These calculated values have been blurred a little, so none is exact.

In the case of vacancy-assisted diffusion of substitutional Mg on Al sites in wurtzite AlN (P63mc, hexagonal, 4- charge state) (remark: The guest and the vacancy have formal charges of one sign, so they may repel, and be kept together only by the definition), the Em in the (0 0 1) plane from approximate HSE06 is about 2.29 eV.
The entry for the Sc-vacancy pair (Sc_{Ti}–V_{Sr}) in antiferrodistortive SrTiO3 (remark: sensitive to the host's soft mode; the perfect host can distort, which the reference lacks) records the approximate HSE06 metastable double acceptor level (2-/1-) above Ev as 0.5 eV.
We report the approximate r2SCAN relative energy (Si site in the 3rd Si atomic layer vs. main interface site) for Ge_Si at the GaP/Si(001) heterointerface (1.69·10¹⁴ at./cm²) as about 0.07 eV.
Evaluating the work of separation for rhombohedral BaGeF6(01-12) on orthorhombic Sr2SnS4(010) with approximate r²SCAN+rVV10 gives about 0.60 J/m2.
With exchange and correlation described by approximate HSE06, the pair binding energy (isolated defects minus complex) for neutral pair from neutral constituents for the Ca-F pair (Ca_{Zr}–F_{O}) in monoclinic ZrO2 (P21/c, monoclinic) (remark: the host may rearrange around Ca_Zr(0)) is about 3.6 eV.
For the Y-vacancy pair (Y_{Ca}–V_{F}) in fluorite CaF2, the pair binding energy (isolated defects minus complex) for Y_{Ca}^• + V_{F}^× ⇌ (Y_{Ca}–V_{F})^• at the approximate PBE0 level of theory is about 0.1 eV.
The approximate PBE0 result for the double acceptor level (2-/1-) above Ev of Ti on Al's site next to Zn on Al's site in alpha-Al2O3 (R-3c) is about 6.79 eV.
Note that the approximate r2SCAN grain boundary segregation energy for the lowest-energy site for the Si impurity in Cu at T = 800 K is about -0.55 eV.
Within the approximate r²SCAN+rVV10 with HSE06 band edges approximation, the CBM of CaMg2Sb2 relative to Ba3Nb2O8 for the trigonal CaMg2Sb2(0001)/rhombohedral Ba3Nb2O8(0001) interface takes the value about -1.54 eV.
With the approximate r²SCAN+rVV10 functional, the work of separation for face-centered cubic Pd(111) on cubic Cu3Au(111) works out to about 3.74 J/m2.
For substitutional O on the As or P site at the In0.5Ga0.5P/GaAs(001) heterointerface (1.56·10¹⁴ at./cm²), approximate HSE06 gives the segregation energy E_seg from the In0.5Ga0.5P interior as 0.01 eV.
The approximate HSE06 result for the donor level (0/1+) below Ec of a vacancy of Si next to interstitial H in diamond cubic Si (Fd-3m) is about 1.1 eV.
In this work, the segregation energy from bulk Si for Sb_Si at the GaP/Si(001) heterointerface (1.69·10¹⁴ at./cm²) at the approximate r2SCAN level is about 0.0 eV.
Approximate r2SCAN puts the migration barrier Em in the [0 0 1] direction for Ag_{i} migration in α-quartz GeO2 (P3121, trigonal, 1+ charge state) at about 0.02 eV.
Approximate r2SCAN puts the ΔE vs. main interface site (P site, In0.5Ga0.5P atomic layer 1) for Te_P at the In0.5Al0.5P/In0.5Ga0.5P(001) interface (1.55·10¹⁴ at./cm²) at about 0.06 eV.
Approximate r2SCAN 3D migration barrier for Cl_{i} migration in garnet Y3Al5O12 (Ia-3d, cubic, 1+ charge state): about 1.23 eV.
Modelling B in place of Ge or Si at the interface of Ge on Si(110) (1.59×10¹⁴ per cm²) with approximate r2SCAN, one finds that the transfer energy from bulk Si to bulk Ge is about -0.50 eV.
